- BeInAlSiS6 (P-1), (001) surface, from the bulk band edges: ML-HSE06 ionization potential (IP) 7.1 eV
- TiTaF7 (P21), (001) surface, from the bulk band edges: ML-r2SCAN+U ionization potential (IP) 5.6 eV
- Cu$_{2}$WO$_{4}$ (P$\bar{1}$, triclinic), (010) slab, from the bulk band edges: ML-r2SCAN ionization potential (IP) 5.6 eV
- Ge2SeO (P21/m), (101) surface, from the bulk band edges: ML-HSE06 ionization potential (IP) 5.2 eV
- Bi$_{3}$ScSe$_{6}$ (R$\bar{3}$, rhombohedral), (21$\bar{3}$4) slab, from the bulk band edges: ML-r2SCAN+rVV10 ionization potential (IP) 5.4 eV
- ordered GeS$_{0.875}$Se$_{0.125}$ (R3m, rhombohedral), (11$\bar{2}$0) slab, from the bulk band edges: ML-r2SCAN+rVV10 ionization potential (IP) 5.3 eV
- Mg3Zr2O7 (P1), (01-1) surface, from the bulk band edges: ML-r2SCAN ionization potential (IP) 6.6 eV
- Bi$_{2}$NiO$_{5}$ (P2$_{1}$2$_{1}$2$_{1}$, orthorhombic), (001) slab, from the bulk band edges: ML-r2SCAN+U ionization potential (IP) 5.6 eV
- TlSe$_{2}$ (C2/m, monoclinic), (001) slab, from the bulk band edges: ML-r2SCAN+rVV10 ionization potential (IP) 4.5 eV
- Ra$_{2}$Nb$_{3}$CdB$_{3}$O$_{12}$ (P3, trigonal), (10$\bar{1}$2) slab, from the bulk band edges: ML-HSE06 ionization potential (IP) 3.9 eV
- Y$_{2}$MoO$_{6}$ (I4$_{1}$/acd, tetragonal), (110) slab, from the bulk band edges: ML-r2SCAN ionization potential (IP) 7.0 eV
- BaMn$_{2}$F$_{6}$ (P$\bar{3}$1m, trigonal), (10$\bar{1}$0) slab, from the bulk band edges: ML-HSE06 ionization potential (IP) 6.2 eV
- Ca3Al3NbSi2O14 (P321), (10-10) surface, from the bulk band edges: ML-r2SCAN ionization potential (IP) 7.9 eV
- Ag$_{3}$BiF$_{12}$ (P$\bar{1}$, triclinic), (1$\bar{1}$0) slab, from the bulk band edges: ML-HSE06 ionization potential (IP) 9.7 eV
- Rb$_{2}$Se (Fm$\bar{3}$m, cubic), (111) slab, from the bulk band edges: ML-HSE06 ionization potential (IP) 3.5 eV
- BiMnO(AsO4) (P21/c), (10-1) surface, from the bulk band edges: ML-HSE06 ionization potential (IP) 6.5 eV
- YPtSbO$_{6}$ (P$\bar{3}$1c, trigonal), (10$\bar{1}$0) slab, from the bulk band edges: ML-r2SCAN ionization potential (IP) 6.2 eV
- ZnSe (P63mc), (11-20) surface, from the bulk band edges: ML-r2SCAN ionization potential (IP) 5.9 eV
- ordered NaPmSe$_{1.5}$S$_{0.5}$ (P1, triclinic), (10$\bar{1}$) slab, from the bulk band edges: ML-HSE06 (remark: 4f levels left out) ionization potential (IP) 5.4 eV
- Mg$_{3}$(NO$_{3}$)$_{2}$(N$_{3}$) (Cmc2$_{1}$, orthorhombic), (010) slab, from the bulk band edges: ML-r2SCAN ionization potential (IP) 6.4 eV
- ZrP2S6 (P42/m), (100) surface, from the bulk band edges: ML-r2SCAN ionization potential (IP) 6.4 eV
- La$_{6}$MoO$_{12}$ (R$\bar{3}$, rhombohedral), (11$\bar{2}$0) slab, from the bulk band edges: ML-HSE06 ionization potential (IP) 4.5 eV
- Tl$_{2}$TiF$_{6}$ (Fm$\bar{3}$m, cubic), (110) slab, from the bulk band edges: ML-r2SCAN ionization potential (IP) 8.0 eV
- PtN$_{2}$Se$_{2}$ (C2/m, monoclinic), (31$\bar{1}$) slab, from the bulk band edges: ML-r2SCAN ionization potential (IP) 5.8 eV
- BeSiAsP (P$\bar{1}$, triclinic), (011) slab, from the bulk band edges: ML-r2SCAN ionization potential (IP) 5.2 eV
- Cu$_{2}$MoO$_{4}$ (I$\bar{4}$2d, tetragonal), (102) slab, from the bulk band edges: ML-r2SCAN ionization potential (IP) 5.6 eV
- Ca$_{3}$Ga$_{3}$N$_{5}$ (P$\bar{1}$, triclinic), (010) slab, from the bulk band edges: ML-HSE06 ionization potential (IP) 4.2 eV
- La$_{3}$As$_{2}$O$_{7}$Cl (P4$_{2}$/mnm, tetragonal), (211) slab, from the bulk band edges: ML-r2SCAN ionization potential (IP) 5.4 eV
- ErSc$_{3}$Cr$_{4}$O$_{16}$ (I$\bar{4}$2d, tetragonal), (112) slab, from the bulk band edges: ML-HSE06 (remark: 4f levels left out) ionization potential (IP) 7.0 eV
- Ni$_{2}$TiO$_{4}$ (Fd$\bar{3}$m, cubic), (100) slab, from the bulk band edges: ML-r2SCAN+U ionization potential (IP) 7.2 eV
- C$_{28}$H$_{28}$Cu$_{2}$I$_{2}$N$_{6}$In$_{2}$ (P$\bar{1}$, triclinic), (01$\bar{1}$) slab, from the bulk band edges: ML-HSE06 ionization potential (IP) 5.2 eV
- Ba3NbAs3O (Pnma), (010) surface, from the bulk band edges: ML-HSE06 ionization potential (IP) 3.4 eV